Task: estimate the ML-r2SCAN+rVV10 with HSE06 band edges result for a C dopant on a P site in ordered InAs0.75P0.25 in Pmm2 (remark: further charges may be stable).
Answer: transition level above valence band (0/-1) 0.0 eV

Task: estimate the ML-HSE06 result for a Tl interstitial in TlTaO4 in P2/c (remark: further charges may be stable).
Answer: transition level above valence band (0/-1) 3.3 eV

Task: estimate the ML-DD-RSH-CAM result for a N dopant on an O site in magnesium tellurite molybdate (MgMoTeO6) in P21212 (remark: further charges may be stable).
Answer: transition level above valence band (0/-1) 2.1 eV

Task: estimate the ML-HSE06 result for Sn on the S site in stannic sulfide (SnS2) in P21/c (remark: further charges may be stable).
Answer: transition level above valence band (0/-1) 2.2 eV

Q: What does ML-r2SCAN with HSE06 band edges give for a C dopant on an O site in NASICON-type RbSn2(PO4)3 (remark: further charges may be stable)?
A: The transition level above valence band (0/-1) is 3.7 eV.

Task: estimate the ML-DD-RSH-CAM result for a Ni vacancy in NiSi2B29As31 in Cm (remark: further charges may be stable).
Answer: transition level above valence band (0/-1) 0.6 eV

Q: What does ML-DD-RSH-CAM give for Li on Be's site in BeTe in F-43m (remark: further charges may be stable)?
A: The transition level above valence band (0/-1) is 0.1 eV.

Task: estimate the ML-r2SCAN+rVV10 with HSE06 band edges result for Mg on the Ge site in Ag2MgGeTe4 in P1 (remark: further charges may be stable).
Answer: transition level above valence band (0/-1) 0.1 eV

Q: What does ML-HSE06 give for a N dopant on a S site in Nb2S9 in P-1 (remark: further charges may be stable)?
A: The transition level above valence band (0/-1) is 0.9 eV.

Q: What does ML-HSE06 give for a N dopant on a Te site in CsLiTe in P4/nmm (remark: further charges may be stable)?
A: The transition level above valence band (0/-1) is 2.2 eV.

Task: estimate the ML-r2SCAN+rVV10 with HSE06 band edges result for Pb on V's site in V6In4Ge3S15 in P21/m (remark: further charges may be stable).
Answer: transition level above valence band (0/-1) 0.2 eV

Q: What does ML-HSE06 give for Cd on the In site in CdIn2SnP4 in I-42m (remark: further charges may be stable)?
A: The transition level above valence band (0/-1) is 0.0 eV.

Q: What does ML-r2SCAN with HSE06 band edges give for a N dopant on a S site in Mg3SeS2 in Immm (remark: further charges may be stable)?
A: The transition level above valence band (0/-1) is 0.4 eV.

Q: What does ML-HSE06 give for a Pb dopant on a Bi site in BiGaTeO6 in P312 (remark: further charges may be stable)?
A: The transition level above valence band (0/-1) is 0.8 eV.

Task: estimate the ML-r2SCAN+rVV10 with HSE06 band edges result for a Bi dopant on an As site in ordered In0.5Ga0.5As in P-4m2 (remark: further charges may be stable).
Answer: transition level above valence band (0/-1) 1.0 eV

Task: estimate the ML-r2SCAN+rVV10 with HSE06 band edges result for N on Se's site in SiSe2 in Ibam (remark: further charges may be stable).
Answer: transition level above valence band (0/-1) 1.0 eV

Task: estimate the ML-r2SCAN with HSE06 band edges result for a Be dopant on an In site in calcium indium oxide (CaIn2O4) in C222 (remark: further charges may be stable).
Answer: transition level above valence band (0/-1) 1.3 eV

Task: estimate the ML-r2SCAN+rVV10 with HSE06 band edges result for Y on La's site in La2ThS5 in Pnma (remark: further charges may be stable).
Answer: transition level above valence band (0/-1) 2.5 eV

Q: What does ML-HSE06 give for a Be vacancy in ordered BeTe0.25Se0.75 in R3m (remark: further charges may be stable)?
A: The transition level above valence band (0/-1) is 0.3 eV.

Q: What does ML-HSE06 give for a Ge dopant on a P site in Mg5P2Te2 in P-4m2 (remark: further charges may be stable)?
A: The transition level above valence band (0/-1) is 0.9 eV.

Q: What does ML-r2SCAN with HSE06 band edges give for a Ti dopant on an Al site in CaAlO(BO3) in Ccc2 (remark: further charges may be stable)?
A: The transition level above valence band (0/-1) is 6.3 eV.

Q: What does ML-r2SCAN with HSE06 band edges give for a Pm dopant on a Sm site in samarium sesquisulfide (Sm2S3) in C2/m (remark: further charges may be stable; 4f levels left out)?
A: The transition level above valence band (0/-1) is 2.8 eV.

Task: estimate the ML-DD-RSH-CAM result for Zr on Y's site in YSbSe3 in P21/m (remark: further charges may be stable).
Answer: transition level above valence band (0/-1) 1.4 eV

Q: What does ML-HSE06 give for a N dopant on an O site in lanthanum oxide fluoride (LaOF) in P4/nmm (remark: further charges may be stable)?
A: The transition level above valence band (0/-1) is 2.2 eV.

Q: What does ML-r2SCAN with HSE06 band edges give for N on O's site in Li2Pt(IO3)6 in P3 (remark: further charges may be stable)?
A: The transition level above valence band (0/-1) is 2.2 eV.

Q: What does ML-r2SCAN with HSE06 band edges give for a Mg dopant on a Dy site in DyBi2O4I in P4/mmm (remark: further charges may be stable; 4f levels left out)?
A: The transition level above valence band (0/-1) is 0.1 eV.

Q: What does ML-HSE06 give for Ta on Sc's site in Sc2(NH2)F5 in C2 (remark: further charges may be stable)?
A: The transition level above valence band (0/-1) is 5.9 eV.

Q: What does ML-DD-RSH-CAM give for interstitial Ge in Ba2Ta2GeO9 in R-3 (remark: further charges may be stable)?
A: The transition level above valence band (0/-1) is 5.6 eV.

Q: What does ML-r2SCAN+rVV10 with HSE06 band edges give for a Cr dopant on an Y site in RbYS2 in R-3m (remark: further charges may be stable)?
A: The transition level above valence band (0/-1) is 2.7 eV.

Task: estimate the ML-HSE06 result for a Cl dopant on an O site in Sr2ZnO3 in Pnma (remark: further charges may be stable).
Answer: transition level above valence band (0/-1) 4.3 eV

Task: estimate the ML-DD-RSH-CAM result for a Cr dopant on a Sb site in bismuth antimonate (BiSbO4) in C2/c (remark: further charges may be stable).
Answer: transition level above valence band (0/-1) 1.6 eV

Q: What does ML-r2SCAN with HSE06 band edges give for Gd on Ca's site in Ca2SiO4 in I4/mmm (remark: further charges may be stable; 4f levels left out)?
A: The transition level above valence band (0/-1) is 6.0 eV.